Within ML-r²SCAN+rVV10, V_Te^0 in rhombohedral Pd2Te3 (space group R-3m, rhombohedral) (Te-rich growth conditions) is found to have a defect formation energy of 1.35 eV. trigonal CuZn2AlSn4 (space group P3m1, trigonal) was studied in ML-DD-RSH-CAM with spin-orbit coupling, where its estimated band gap equals 0.43 eV.